Machine-learning estimates, not calculations

We ran ML-r2SCAN+rVV10 on orthorhombic strontium hafnate (010) covered by hexagonal palladium monotelluride (10-10) (remark: this method failed a lab check: work of separation) and found that its work of separation is 0.6 J/m². When P63/mcm Sc5Si3(10-10) on P-3m1 Ta2C(01-11) is calculated with ML-r2SCAN+rVV10, the work of separation is 3.1 J/m². When I4/mmm NbGa3(101) on I4/mmm NbPd3(112) is calculated with ML-r2SCAN+rVV10, the work of separation is 3.6 J/m². We ran ML-r2SCAN+rVV10 on calcium(111)/yttrium hexaboride (111) (calcium hexaboride type) (remark: this method has passed no lab check, and failed one on pairs that react) and found that its work of separation is 1.7 J/m². When orthorhombic Nb2B3(010) covered by β′-TaRu(111) is calculated with ML-r2SCAN+rVV10, the work of separation is 4.4 J/m². When Fd-3m Fe3O4(110) on Fm-3m Ag(110) is calculated with ML-r2SCAN+rVV10, the work of separation is 1.3 J/m². When hexagonal terbium(0001) covered by hexagonal aluminum diboride (10-12) is calculated with ML-r2SCAN+rVV10, the work of separation is 3.7 J/m². When cubic cesium lead bromide (100) covered by cubic titanium nitride (100) is calculated with ML-r2SCAN+rVV10 (remark: this method failed a lab check: work of separation), the work of separation is 0.7 J/m². We ran ML-r2SCAN+rVV10 on Fm-3m LaTe(100) on P42/mnm TiO2(100) (remark: this method failed a lab check: work of separation) and found that its work of separation is 1.6 J/m². When cubic ScPt(110) covered by hexagonal Sc5Si3(10-10) is calculated with ML-r2SCAN+rVV10, the work of separation is 2.9 J/m². When tetragonal Y2BiO2(001) covered by monoclinic Ni3Sn4(001) is calculated with ML-r2SCAN+rVV10, the work of separation is 2.4 J/m². We ran ML-r2SCAN+rVV10 on Pm-3m LaCd(100) on Cmc21 Cs2Se3(010) (remark: this method failed a lab check: work of separation) and found that its work of separation is 1.9 J/m².